A fitted model's guesses (not simulated directly):

Ca2LaN2 (R-3m) was studied in ML-r2SCAN+rVV10, where its ωp equals 2.33 eV.
Within ML-r2SCAN meta-GGA, Cu3NiSe4 (I-42m) is found to have an ωp of 3.59 eV.
Within ML-r2SCAN meta-GGA, NbTiIr (P-6m2) is found to have an ωp of 4.55 eV.
Mg3Cu4Si (I4/mmm) was studied in ML-r2SCAN meta-GGA, where its ωp equals 6.67 eV.
Within ML-r2SCAN meta-GGA, Er2ScRh2 (P4/mbm) is found to have an ωp of 3.02 eV.
TiNiRuPt9 (P31m) was studied in ML-r2SCAN meta-GGA, where its ωp equals 3.87 eV.
Within ML-r2SCAN meta-GGA, Ba2SrNbO6 (C2/m) is found to have an ωp of 1.00 eV.
Zn6GaIrPdRu (P-43m) was studied in ML-r2SCAN meta-GGA, where its ωp equals 4.13 eV.
Within ML-r2SCAN meta-GGA, CaCrAl11 (C2/m) is found to have an ωp of 4.06 eV.
Sc7Sn2B10Bi (P3m1) was studied in ML-r2SCAN meta-GGA, where its ωp equals 3.63 eV.
Within ML-r2SCAN meta-GGA, YErAl2Si2Rh4 (I4/mmm) is found to have an ωp of 3.89 eV.
Zr6NbZn5 (P2/m) was studied in ML-r2SCAN meta-GGA, where its ωp equals 2.32 eV.
ZrRhPdAu (F-43m) was studied in ML-r2SCAN meta-GGA, where its ωp equals 3.56 eV.
SrIr (Pm-3m) was studied in ML-r2SCAN meta-GGA, where its intraband plasma energy at the r2SCAN level equals 5.91 eV.
Within ML-r2SCAN meta-GGA, Ti2ZrGa (P4/mmm) is found to have an ωp of 2.96 eV.
Within ML-r2SCAN meta-GGA, La8PdAg2 (C2/m) is found to have an ωp of 2.26 eV.
Within ML-r2SCAN meta-GGA, Sc5RuRh4 (P4/mmm) is found to have an ωp of 4.30 eV.
Ba8Sr2Si3Bi2Au4 (C2/c) was studied in ML-r2SCAN+rVV10, where its ωp equals 0.99 eV.
Within ML-r2SCAN meta-GGA, Ta2Nb3V10Ni6Ir9 (P4/mmm) is found to have an ωp of 3.47 eV.
Within ML-r2SCAN meta-GGA, V5GeB2 (I4/mcm) is found to have an ωp of 2.84 eV.
Fe5Ni2Te5Ir4Pd4 (Pm) was studied in ML-r2SCAN meta-GGA, where its ωp equals 2.45 eV.
Within ML-r2SCAN meta-GGA, delafossite EuCuO2 is found to have an ωp of 0.65 eV.
La3Ce2Cu10 (P4/ncc) was studied in ML-r2SCAN meta-GGA, where its ωp equals 2.36 eV.
Within ML-r2SCAN meta-GGA, Hf10C6As5 (P2/m) is found to have an ωp of 3.29 eV.